Values estimated by a neural network for possibly hypothetical materials (not simulated directly)

With ML-r2SCAN, we obtain for CaZn2Sb9 in R-3m a lowest plasmon of 15.0 eV.
With ML-r2SCAN, we obtain for Ca5Mg6AgMo in P4/mmm a reflectance (650 nm) of 67.3 %.